These calculated values have been blurred a little, so none is exact

{"formula": "4H-silicon carbide", "sg": "P6₃mc", "case": "vanadium replacing Si adjacent to Mg replacing Si", "xc": "approximate HSE06", "remark": "at or just beyond a band edge in HSE06", "(2-/3-) defect level above the top of the valence band [eV]": 3.21}
{"formula": "beta-silicon nitride", "sg": "P6₃/m", "case": "N vacancy adjacent to Ti replacing Si", "xc": "approximate HSE06", "(2-/3-) defect level above the top of the valence band [eV]": 5.59}